Estimated by a model fitted to DFT

- 4H-SiC, F replacing a C atom next to F at a C site: estimated HSE06 (remark: shallow levels aren't counted) transition level above valence band (+2/0) 2.15 eV
- monoclinic HfO2, substitutional Sr on the Hf site and Cd occupying one Hf site on neighbouring sites: ML-HSE06 (remark: shallow levels aren't counted) depth of the +1/0 level below the CBM 5.3 eV
- wurtzite GaN, Be in place of one Ga atom next to a Cu atom at an interstitial site: surrogate HSE06 (remark: shallow levels aren't counted) depth of the +1/0 level below the CBM 1.86 eV
- beta-Ga2O3, nearest-neighbour pair of one C atom in place of a host O atom and the Ga vacancy: surrogate HSE06 (remark: shallow levels aren't counted) +1/-1 thermodynamic level (from VBM) 3.42 eV